{"compound": "YTiTaS6", "space_group": "Pna21", "method": "ML-HSE06", "remark": "without LO-TO splitting", "top zone-centre optical mode [cm-1]": 418}
{"compound": "CaMnOS", "space_group": "Cmc21", "method": "ML-r2SCAN", "remark": "without LO-TO splitting", "top zone-centre optical mode [cm-1]": 548}
{"compound": "Na2HAsO4", "space_group": "P21/c", "method": "ML-r2SCAN", "remark": "without LO-TO splitting", "top zone-centre optical mode [cm-1]": 2784}
{"compound": "LuScO3", "space_group": "R-3", "method": "ML-r2SCAN", "remark": "without LO-TO splitting", "top zone-centre optical mode [cm-1]": 633}
{"compound": "NaZnPO4", "space_group": "Pnma", "method": "ML-r2SCAN", "remark": "without LO-TO splitting", "top zone-centre optical mode [cm-1]": 1142}
{"compound": "RbZn4Sb3O12", "space_group": "R3", "method": "ML-r2SCAN", "remark": "without LO-TO splitting", "top zone-centre optical mode [cm-1]": 716}
{"compound": "LiIn2AgRh8O16", "space_group": "P-1", "method": "ML-r2SCAN", "remark": "without LO-TO splitting", "top zone-centre optical mode [cm-1]": 628}
{"compound": "CoRh2S4", "space_group": "Fd-3m", "method": "ML-r2SCAN", "remark": "without LO-TO splitting", "top zone-centre optical mode [cm-1]": 379}